Estimates, from a fitted model

# ML-estimated energy of formation [eV/atom]; ML-estimated total thermal conductivity [W/(cm K)]; ML-estimated bulk modulus [GPa]; ML-estimated highest optical mode frequency [cm-1]
Cu$_3$Sb -0.03 0.392 100 205
BiNbF6 -2.78 0.0119 24 653
Ru$_3$DyS$_3$Cl$_9$ -1.09 0.0149 25 491
cubic AlTiRh$_2$ (Fm$\bar{3}$m, no. 225) -0.97 0.212 200 317
Ir$_6$CoO$_{13}$ -0.89 0.57 280 776
SrY$_2$ 0.00 0.078 26 133
NdO2 -3.24 0.0462 160 704
Mg$_2$HfSe$_4$ -1.49 0.0155 52 294
Ni2AuAl (Fm-3m) -0.39 0.58 180 294
NbSn3 -0.18 0.073 90 217
BeRb$_2$Cl$_4$ -2.12 0.0091 16 539
GaK$_2$ -0.07 0.185 9 164
FeB$_3$ -0.21 0.196 240 966
SmLa$_2$Br$_9$ -2.32 0.0063 31 179
Na$_2$ZnNd$_2$AgF$_{11}$ -3.32 0.0096 67 526
CuLiBr$_3$ -0.99 0.0098 15 326
NaHCl2 (R-3m) -1.43 0.0214 15 1500
Ni$_4$CoY -0.31 0.318 150 301
ZnGa$_5$ -0.03 0.491 60 240
Tc$_3$TiO$_8$ -2.05 0.081 210 782
CuH$_6$SeO$_7$ -0.96 0.0206 32 3195
SbF$_5$ -2.26 0.0257 14 745
Ga$_3$ZnSr$_2$N$_5$ -0.71 0.0358 130 718
Co2WAl -0.27 0.246 230 316
La$_5$BS$_9$ -2.17 0.0119 70 596
BaEuH$_4$ -0.68 0.0271 31 1177
Cd$_2$Ge 0.01 0.121 59 144
NdSe$_2$ -1.82 0.0315 74 208
Ru$_2$Y -0.26 0.138 170 269
tetragonal Zn$_4$Pr (P4/mbm, no. 127) -0.36 0.169 71 219
BiSb -0.03 0.105 37 117
CdSrSeO -1.89 0.0229 59 474